# Machine-learning estimates for known or invented materials (not simulated directly)

Task: estimate the ML-r2SCAN+U+rVV10 shifted to the HSE06 gap result for MoO3N2H4 (space group P3221).
Answer: Abbe's number 24

Task: estimate the ML-r2SCAN+rVV10 shifted to the HSE06 gap result for Bi1 Br6 Cs1 Mg1 (space group P312).
Answer: Abbe's number 17

Task: estimate the ML-r2SCAN+U shifted to the HSE06 gap result for SrCr(AsO4)2 (space group C2/m).
Answer: Abbe's number 12

Q: What does ML-r2SCAN+U+rVV10 shifted to the HSE06 gap give for F3 Ga1 (space group C2/m)?
A: The Abbe's number is 94.

Q: What does ML-r2SCAN+rVV10 shifted to the HSE06 gap give for As1 Cl6 Na1 Rb2 (space group I4/m)?
A: The Abbe's number is 18.

Task: estimate the ML-r2SCAN+rVV10 shifted to the HSE06 gap result for Au1 Ba1 La1 Se3 (space group Cmcm).
Answer: Abbe's number 9

Task: estimate the ML-r2SCAN+U shifted to the HSE06 gap result for Co1 F3 (space group I4/mcm).
Answer: Abbe's number 20

Task: estimate the ML-r2SCAN shifted to the HSE06 gap + SOC result for Rb2NaBiCl6 (space group Fm-3m).
Answer: Abbe's number 17

Task: estimate the ML-r2SCAN+rVV10 shifted to the HSE06 gap result for B1 F5 In1 N1 (space group Pbca).
Answer: Abbe's number 68

Q: What does ML-r2SCAN+rVV10 shifted to the HSE06 gap give for SiH4 (space group P212121)?
A: The Abbe's number is 43.

Q: What does ML-r2SCAN+U+rVV10 shifted to the HSE06 gap give for Br6 Cs2 Mo1 Tl1 (space group Fm3̄m)?
A: The Abbe's number is 13.

Q: What does ML-r2SCAN+U shifted to the HSE06 gap give for Br7 Ce7 F17 Li1 V1 (space group Pca2₁)?
A: The Abbe's number is 38.

Task: estimate the ML-r2SCAN shifted to the HSE06 gap result for Ge1 La1 Nb1 O6 (space group P3̄1c).
Answer: Abbe's number 32

Task: estimate the ML-r2SCAN+rVV10 shifted to the HSE06 gap result for Ca2 Rb3 S6 U1 (space group P1̄).
Answer: Abbe's number 17

Q: What does ML-r2SCAN+rVV10 shifted to the HSE06 gap give for Al1 Ca2 Cl6 (space group C2/m)?
A: The Abbe's number is 18.

Q: What does ML-r2SCAN+rVV10 shifted to the HSE06 gap give for Cl4 F3 K2 Pb1 Y1 (space group P1̄)?
A: The Abbe's number is 34.